Estimated by a model fitted to DFT

With ML-estimated r2SCAN+rVV10, we obtain for orthorhombic ZrGe$_{2}$(010)/spinel MgIn$_{2}$S$_{4}$(100) (remark: this method failed a lab check: work of separation) a work of interfacial separation of 1.44 J/m2.